Estimates, from a fitted model

Columns: ML-estimated band gap [electron-volts]; ML-estimated shear modulus [GPa]; ML-estimated zero-frequency dielectric constant
NaCl0.95F0.05: 8.37 14.7 5.8
ZrSeO3: 4.04 35.5 15.6
H₁₅W₃C₃S₄Br₀.₀₆N₂.₉₄: 2.98 10.0 6.2
As2 Ba1 O8 Pt1 (C2/m): 2.51 31.2 8.9
In₀.₀₉Ga₀.₉₁N (F4̄3m): 2.89 107 10.0
Ba4 Cu6 S3 Se12 Sn4: 1.62 20.1 12.4
Cs1 Cu1 Tb2 Te4: 1.08 19.1 13.6
Cd₀.₄Mn₀.₆Ga₂Se₄ (I4̄2m): 2.34 21.0 10.3